Estimates for ideal, clean interfaces

Pm-3m FeNi3(110) on Pnma SrGd2O4(001)
functional: ML-r2SCAN+rVV10
remark: this method failed a lab check: work of separation
W<sub>sep</sub>: 1.67 J m-2

Pbcn V2C(110) on Pm-3m NiAl(110)
functional: ML-r2SCAN+rVV10
W<sub>sep</sub>: 4.1 J m-2

As (0001) [R-3m] on ZrGe (110) [Pnma]
functional: ML-r2SCAN+rVV10
W<sub>sep</sub>: 1.03 J m-2

WN (0001) [P-6m2] on KHgF<sub>3</sub> (110) [Pm-3m]
functional: ML-r2SCAN+rVV10
remark: this method failed a lab check: work of separation
W<sub>sep</sub>: 2.44 J m-2

Ti<sub>2</sub>C (100) [Fd-3m] on NaBr (100) [Fm-3m]
functional: ML-r2SCAN+rVV10
remark: this method failed a lab check: work of separation
W<sub>sep</sub>: 0.52 J m-2

Sr<sub>2</sub>Ru<sub>3</sub>O<sub>10</sub> (100) [C2/m] on YSi (001) [Cmcm]
functional: ML-r2SCAN+rVV10
W<sub>sep</sub>: 2.84 J m-2

Ag<sub>2</sub>SO<sub>4</sub> (001) [Fddd] on NaBiO<sub>3</sub> (0001) [R-3]
functional: ML-r2SCAN+rVV10
W<sub>sep</sub>: 0.64 J m-2

Au (100) [Fm-3m] on Sb<sub>2</sub>Te<sub>3</sub> (0001) [R-3m]
functional: ML-r2SCAN+rVV10
remark: this method failed a lab check: work of separation
W<sub>sep</sub>: 1.02 J m-2